| compound | functional | GB segregation free energy [eV] |
|---|---|---|
| thallium in copper at 700 K | ML-r²SCAN | -0.73 |
| iron in platinum at 800 K | ML-r²SCAN | 0.09 |
| Se in Ag at 550 K | ML-r²SCAN | -0.33 |
| tantalum in rhodium at 500 K | ML-r²SCAN | -0.19 |
| gold in tantalum at 600 K | ML-r²SCAN | -0.55 |
| chromium in titanium at 900 K | ML-r²SCAN | -0.19 |
| hafnium in aluminum at 550 K | ML-r²SCAN | -0.33 |
| boron in gold at 800 K | ML-r²SCAN | -0.22 |
| zinc in iridium at 700 K | ML-r²SCAN | -0.31 |
| sulfur in cobalt at 650 K | ML-r²SCAN | -1.04 |
| B in Ni at 900 K | ML-r²SCAN | -1.58 |
| B in Ru at 450 K | ML-r²SCAN | -1.70 |
| Sb in Co at 750 K | ML-r²SCAN | -0.67 |
| Ge in hcp Co at 650 K | ML-r²SCAN | -0.28 |
| oxygen in nickel at 450 K | ML-r²SCAN | -1.33 |
| boron in ruthenium at 550 K | ML-r²SCAN | -1.67 |